Machine-learning estimates, not calculations

Cmcm HfSi2(010) on Fd-3m Ge(110); ML-r2SCAN+rVV10 (remark: this method failed a lab check: work of separation); separation work 2.48 J/m^2
B6As(0001)/Cu2O(111) interface; ML-r2SCAN+rVV10; separation work 2.93 J/m^2
Ti2C(111)/Mg(10-10) interface; ML-r2SCAN+rVV10; separation work 2.91 J/m^2
W2C(010)/FeSn(0001) interface; ML-r2SCAN+rVV10; separation work 4.48 J/m^2
Pm-3m Ba3SnO(100) on P63/mcm Zr5Ge3(10-10); ML-r2SCAN+rVV10; separation work 1.82 J/m^2
Al(111)/LaNbO4(110) interface; ML-r2SCAN+rVV10 (remark: this method failed a lab check: work of separation); separation work 0.83 J/m^2
Tl(10-11)/Rb2Te(111) interface; ML-r2SCAN+rVV10 (remark: this method failed a lab check: work of separation); separation work 0.35 J/m^2
R-3m RbLaS2(10-14) on Fd-3m C(110); ML-r2SCAN+rVV10; separation work 0.86 J/m^2
Pd(111)/TaO2(110) interface; ML-r2SCAN+rVV10; separation work 2.13 J/m^2
BaTiF6(10-10)/BaNiF6(10-10) interface; ML-r2SCAN+rVV10; separation work 0.73 J/m^2
Er(10-11)/ScVO4(101) interface; ML-r2SCAN+rVV10 (remark: this method failed a lab check: work of separation); separation work 2.76 J/m^2
Pm-3m LaSn3(100) on P-4m2 HgCdTe2(001) [zincblende (100)]; ML-r2SCAN+rVV10 (remark: this method failed a lab check: work of separation); separation work 1.28 J/m^2
TbMg(100)/LaRh(010) interface; ML-r2SCAN+rVV10; separation work 1.36 J/m^2
Nb3B2(110)/PdSb2(110) interface; ML-r2SCAN+rVV10; separation work 3.49 J/m^2
film of Ag(111) on Ta2C(0001); ML-r2SCAN+rVV10 (remark: this method has passed no lab check, and failed one on pairs that react); ideal work of separation (W_sep) 3.28 J/m^2
I4/mmm Gd2BiO2(101) on C2/m Y2Si2O7(010); ML-r2SCAN+rVV10 (remark: this method failed a lab check: work of separation); separation work 1.87 J/m^2
film of Al(111) on polar orthorhombic hafnia-type HfO2(100); ML-r2SCAN+rVV10 (remark: this method failed a lab check: a work of adhesion's change between two substrates); ideal work of separation (W_sep) 1.16 J/m^2
film of Ir(001) on MgB-terminated MgB2(10−14); ML-r2SCAN+rVV10 (remark: this method has passed no lab check, and failed one on pairs that react); ideal work of separation (W_sep) 4.24 J/m^2
Fm-3m Pb(110) on Fm-3m CaSe(100); ML-r2SCAN+rVV10 (remark: this method failed a lab check: work of separation); separation work 0.4 J/m^2
ZrB12(110)/AlB2(0001) interface; ML-r2SCAN+rVV10; separation work 3.1 J/m^2
hexagonal NbN(10-10)/CaO2(001) interface; ML-r2SCAN+rVV10 (remark: this method failed a lab check: work of separation); separation work 0.67 J/m^2
Cu3Sn(021)/TaB2(10-11) interface; ML-r2SCAN+rVV10; separation work 2.2 J/m^2
film of Au(001) on Y-terminated YB2(11−21); ML-r2SCAN+rVV10 (remark: this method has passed no lab check, and failed one on pairs that react); ideal work of separation (W_sep) 2.97 J/m^2
film of Au(001) on Ti-terminated TiB2(0001); ML-r2SCAN+rVV10 (remark: this method has passed no lab check, and failed one on pairs that react); ideal work of separation (W_sep) 4.43 J/m^2
YGe3(010)/CrO2(100) interface; ML-r2SCAN+rVV10; separation work 3.13 J/m^2
TiAl3(101)/tetragonal ZrO2(101) interface; ML-r2SCAN+rVV10 (remark: this method failed a lab check: work of separation); separation work 1.59 J/m^2
NiTe2(0001)/Rb2Se(111) interface; ML-r2SCAN+rVV10 (remark: this method failed a lab check: work of separation); separation work 0.24 J/m^2
SnO2(100)/Na2O(110) interface; ML-r2SCAN+rVV10; separation work 1.39 J/m^2
Pd3Te2(010)/LiF(100) interface; ML-r2SCAN+rVV10 (remark: this method failed a lab check: work of separation); separation work 0.36 J/m^2
P-62m TaN(10-10) on R-3c InF3(01-12); ML-r2SCAN+rVV10 (remark: this method failed a lab check: work of separation); separation work 2.81 J/m^2
Pmmn TaNi3(010) on R-3m PtCoO2(11-20); ML-r2SCAN+rVV10; separation work 3.6 J/m^2
SiSe2(110)/ZrOS(100) interface; ML-r2SCAN+rVV10; separation work 0.61 J/m^2